Estimates, from a fitted model

# ML-estimated elastic constant c12 [GPa]; ML-estimated thermal conductivity [W/(cm K)]; ML-estimated enthalpy of formation from the elements [eV/atom]; ML-estimated bulk modulus B [GPa]; ML-estimated Debye temperature θ_D [kelvin]
CsF21HgRb6Ti3: 19 0.008 -3.24 25.5 210
Ag0.94Au0.06: 90 3.2 0.00 108 223
Cs2AgBiH6: 13 0.009 -0.11 15.5 151